# Machine-learning estimates for possibly hypothetical materials

At the ML-r²SCAN+rVV10 level, RbTlCaBr6 [P-31c, #163] shows an inverse volume compressibility of 14 GPa.
According to ML-r2SCAN, Sr6Ti3Be4Si13Rh3 [Cm, #8] has an inverse volume compressibility of 89 GPa.
According to ML-r²SCAN+rVV10, CsSrCl3 [Pnma, #62] has an inverse volume compressibility of 23 GPa.
At the ML-r2SCAN level, La3TaO7 [Cmcm, #63] shows an inverse volume compressibility of 139 GPa.